Surrogate-model predictions for known or invented materials.

| formula | symmetry | system | method | formation enthalpy [eV] |
|---|---|---|---|---|
| Ti₃Si₂N₆ | P3̄m1 | neutral nitrogen vacancy (VN), N-rich growth conditions | ML-r2SCAN | 3.28 |
| CuHfPo3 | Pnma | neutral Cu vacancy, Cu-rich | ML-r2SCAN | 0.39 |
| Ni2Au | Pnma | neutral Au vacancy, Au-rich | ML-r2SCAN | 1.12 |
| Sc₆Ti₂₀InN₂₇ | Fm3̄m | neutral nitrogen vacancy (VN), N-rich growth conditions | ML-r2SCAN | 1.56 |
| YGeSb₂ | Cmcm | neutral yttrium vacancy (VY), Y-rich growth conditions | ML-r2SCAN | 3.76 |
| strontium aluminate (SrAl₂O₄) | C2 | neutral oxygen vacancy (VO), O-rich growth conditions | ML-HSE06 | 6.16 |
| Hf₈Mg₇Al₃In₇Ir₉ | I4̄ | neutral indium vacancy (VIn), In-rich growth conditions | ML-r2SCAN | 2.18 |
| Zr₃Zn₃N | Fd3̄m | neutral nitrogen vacancy (VN), N-rich growth conditions | ML-r2SCAN | 4.46 |
| YIr₃ | Pm3̄m | neutral yttrium vacancy (VY), Y-rich growth conditions | ML-r2SCAN | 4.45 |
| dichromium carbide (Cr₂C) | P3̄m1 | neutral chromium vacancy (VCr), Cr-rich growth conditions | ML-r2SCAN | 2.18 |
| Be₂ZnCdHg₆Te₁₀ | P2₁ | neutral cadmium vacancy (VCd), Cd-rich growth conditions | ML-r²SCAN+rVV10 | 2.03 |
| K₂Cd₆Te₇ | P4₂nm | neutral cadmium vacancy (VCd), Cd-rich growth conditions | ML-r2SCAN | 2.07 |
| BaSrScAlSe₅ | Fmmm | neutral selenium vacancy (VSe), Se-rich growth conditions | ML-r2SCAN | 2.97 |
| La₂Au₃B₄Pb | P4̄m2 | neutral boron vacancy (VB), B-rich growth conditions | ML-r2SCAN | -0.12 |
| HfTa3 | Pm-3m | neutral Ta vacancy, Ta-rich | ML-r2SCAN | 2.49 |
| NaRuO4 | I41/a | neutral O vacancy, O-rich | ML-r2SCAN | 0.96 |
| KNaCaNbAs₃ | Pnma | neutral sodium vacancy (VNa), Na-rich growth conditions | ML-r2SCAN | 1.94 |
| K₃NaCr₂O₈ | Pc | neutral oxygen vacancy (VO), O-rich growth conditions | ML-r2SCAN | 3.27 |
| SrRh₂Bi₂ | I4/mmm | neutral strontium vacancy (VSr), Sr-rich growth conditions | ML-r2SCAN | 2.64 |
| KYTe₂ | R3̄m | neutral yttrium vacancy (VY), Y-rich growth conditions | ML-r²SCAN+rVV10 | 7.52 |
| Na₄CoBi₆Te₂Se₉ | P1̄ | neutral tellurium vacancy (VTe), Te-rich growth conditions | ML-r²SCAN+rVV10 | 1.88 |
| HoAgSn | P6₃mc | neutral silver vacancy (VAg), Ag-rich growth conditions | ML-r2SCAN | 0.88 |
| Co₉Mg₃Ge₂ | I4̄2d | neutral germanium vacancy (VGe), Ge-rich growth conditions | ML-r2SCAN | 2.04 |
| W₂CuSn | P3 | neutral tin vacancy (VSn), Sn-rich growth conditions | ML-r2SCAN | 1.50 |